Machine-learning estimates, not calculations

compound, method, remark, result
ZrGe2(001) grown on NiSb(10-10), surrogate r²SCAN+rVV10, -, work of separation per unit area 1.4 J m-2
BaF2(111) grown on PbTi3O7(001), surrogate r²SCAN+rVV10, -, work of separation per unit area 1 J m-2
NbIr(101) grown on Ta2Si(112), surrogate r²SCAN+rVV10, -, work of separation per unit area 4.8 J m-2
Pm-3m YPt3(100) on P-6m2 MoP(0001), surrogate r²SCAN+rVV10, -, work of separation per unit area 5.2 J m-2
HoMg(100) grown on In(110), surrogate r²SCAN+rVV10, -, work of separation per unit area 2.3 J m-2
In(001) grown on HfGeO4(001), surrogate r²SCAN+rVV10, this method failed a lab check: work of separation, work of separation per unit area 0.5 J m-2
TlBiS2(10-14) grown on BaSnO3(110), surrogate r²SCAN+rVV10, -, work of separation per unit area 1 J m-2
Ru2B3(10-12) grown on ZrSiO4(110), surrogate r²SCAN+rVV10, this method failed a lab check: work of separation, work of separation per unit area 1.2 J m-2
Fm-3m VH2(110) on I-42d CuGaS2(101), surrogate r²SCAN+rVV10, this method failed a lab check: work of separation, work of separation per unit area 1.3 J m-2
Ru(0001) grown on SrGd2O4(001), surrogate r²SCAN+rVV10, this method failed a lab check: work of separation, work of separation per unit area 1.6 J m-2
Ta(110) coating on Ta2O5(111) (B-type pentoxide type), surrogate r²SCAN+rVV10, this method failed a lab check: a work of adhesion's change between two substrates, interface separation energy 2.3 J m-2
P4/mcc NbTe4(111) on P42/mnm MoO2(100), surrogate r²SCAN+rVV10, -, work of separation per unit area 0.5 J m-2
Pm-3m CsPbCl3(100) on P4/nmm PrOI(001), surrogate r²SCAN+rVV10, -, work of separation per unit area 0.2 J m-2
Y(0001) on VSi-ended V3Si(001) (A15 structure), surrogate r²SCAN+rVV10, "this method has passed no lab check, and failed one on pairs that react", interface separation energy 3.3 J m-2
Ag(111) grown on Zn(0001), surrogate r²SCAN+rVV10, -, work of separation per unit area 1.7 J m-2
Cu(001) coating on Ni2B(112) (CuAl2 type), surrogate r²SCAN+rVV10, "this method has passed no lab check, and failed one on pairs that react", interface separation energy 3.7 J m-2